These calculated values have been blurred a little, so none is exact

{"formula": "baddeleyite (ZrO2)", "case": "O monovacancy and the O monovacancy on neighbouring sites", "xc": "approximate HSE06", "transition level for +4/+3 relative to the VBM [eV]": 2.69}
{"formula": "cubic AlAs", "case": "C on As's site next to interstitial H", "xc": "approximate HSE06", "binding energy of the complex formed via C_As(-1) + H_i(-1) → C_As–H_i(-2) [eV]": 0.16}
{"formula": "HfZrO4", "sg": "Pc", "case": "substitutional F on the O sublattice, an ordered alloy", "xc": "approximate HSE06", "E(0/-1) − E_VBM [eV]": 5.18}
{"formula": "fluorite CaF2", "case": "1NN complex of a single Na atom replacing Ca with one Y atom in place of a host Ca atom", "xc": "approximate HSE06", "thermodynamic +1/0 level above the valence band [eV]": 0.5}
{"formula": "zinc-blende InP", "case": "+1 state of B interstitial", "xc": "approximate r2SCAN", "long-range migration barrier (in all three dimensions) [eV]": 0.59}
{"formula": "β-Ga2O3", "sg": "C2/m", "case": "Li on Ga's site next to Li on Ga's site", "xc": "approximate HSE06", "depth of the 0/-1 level below the CBM [eV]": 1.9}
{"formula": "InGaZnO4", "sg": "P2/m", "case": "nearest-neighbour configuration of F substituting for O and substitutional Mg on the Zn site, an ordered alloy", "xc": "approximate HSE06", "binding energy with pair and constituents neutral [eV]": -0.13}
{"formula": "SiC", "sg": "P63mc", "case": "interstitially diffusing Fe with charge 0, 4H, unpaired electrons: 2", "xc": "approximate r2SCAN", "migration energy (within the (0 0 1) plane) [eV]": 2.6}
{"formula": "bixbyite Y2O3", "case": "nearest-neighbour pair of Ge at a site normally held by Y and a vacancy left by a missing Y atom", "xc": "approximate HSE06", "remark": "Ge_Y–v_Y(+2) can rearrange into a lower defect; the host may rearrange around Ge_Y–v_Y(+2); a lower state of Ge_Y–v_Y(+2) may be missing; the host may rearrange around Ge_Y–v_Y(+1)", "position of the +2/+1 level above the VBM [eV]": 0.88}
{"formula": "Y3Al5O12", "case": "Sn_int, q = +2, garnet", "xc": "approximate r2SCAN", "migration barrier (in all three dimensions) [eV]": 0.96}
{"formula": "wurtzite ZnO", "case": "Ag occupying one Zn site paired with one N atom in place of a host O atom at nearest-neighbour distance", "xc": "approximate HSE06", "remark": "at or just beyond a band edge in HSE06", "energy of the -1/-2 transition above the valence band top [eV]": 2.45}
{"formula": "bixbyite In2O3", "case": "substitutional nitrogen on the oxygen sublattice beside gallium replacing an indium atom", "xc": "approximate HSE06", "transition level above valence band (+1/0) [eV]": 2.06}
{"formula": "β-Si3N4", "case": "mobile interstitial K with charge +1", "xc": "approximate r2SCAN", "diffusion barrier (along [0 0 1]) [eV]": 0.12}
{"formula": "wurtzite AlN", "sg": "P63mc", "case": "complex of a single Li atom replacing Al and substitutional Mg on the Al site at nearest-neighbour separation", "xc": "approximate HSE06", "position of the 0/-1 level above the VBM [eV]": 0.64}
{"formula": "TaN", "sg": "P-6m2", "case": "vacancy-mediated fluorine diffusion, WC-type, on N's site, paired with a vacancy of N", "xc": "approximate r2SCAN", "hopping barrier for long-range diffusion (within the (0 0 1) plane) [eV]": 3.4}
{"formula": "α-Al2O3", "case": "nearest-neighbour configuration of a single La atom replacing Al and the H_i defect", "xc": "approximate HSE06", "location of ε(+2/+1) above the valence band edge [eV]": 0.74}